S solute in Ti at 650 K was studied in ML-r2SCAN, where its Gibbs energy of GB segregation equals -0.5 eV.
Within ML-r2SCAN, Zr solute in Ta at 550 K is found to have a Gibbs energy of GB segregation of -0.5 eV.
In solute in Pt at 900 K was studied in ML-r2SCAN, where its Gibbs energy of GB segregation equals -0.2 eV.
Si in Ni at 500 K was studied in ML-r2SCAN, where its Gibbs energy of GB segregation equals -0.4 eV.
Within ML-r2SCAN, N solute in Pd at 500 K is found to have a Gibbs energy of GB segregation of -0.4 eV.
palladium in hexagonal close-packed cobalt at 600 K was studied in ML-r2SCAN, where its Gibbs energy of GB segregation equals -0.3 eV.
Within ML-r2SCAN, Y in Cu at 400 K is found to have a Gibbs energy of GB segregation of -1.5 eV.
Within ML-r2SCAN, Pb solute in Pt at 600 K is found to have a Gibbs energy of GB segregation of -0.6 eV.
Sb solute in Ni at 550 K was studied in ML-r2SCAN, where its Gibbs energy of GB segregation equals -0.7 eV.
Ga solute in Rh at 650 K was studied in ML-r2SCAN, where its Gibbs energy of GB segregation equals -0.3 eV.
Within ML-r2SCAN, Cl in Ti at 750 K is found to have a Gibbs energy of GB segregation of -0.4 eV.
Within ML-r2SCAN, N solute in Cu at 450 K is found to have a Gibbs energy of GB segregation of -0.7 eV.
Within ML-r2SCAN, H solute in Ir at 600 K is found to have a Gibbs energy of GB segregation of -0.6 eV.
Within ML-r2SCAN, Au solute in Al at 700 K is found to have a Gibbs energy of GB segregation of -0.4 eV.
Tl in Co at 800 K was studied in ML-r2SCAN, where its Gibbs energy of GB segregation equals -0.9 eV.
Within ML-r2SCAN, Sc solute in Cu at 700 K is found to have a Gibbs energy of GB segregation of -0.8 eV.